Machine-learning estimates for materials that may not exist (not simulated directly):

Calculations on Ac$_8$Mn$_2$Po$_3$Se$_9$O$_2$ (#2) with ML-r2SCAN and HSE06 yield an ε(0) of 18.5.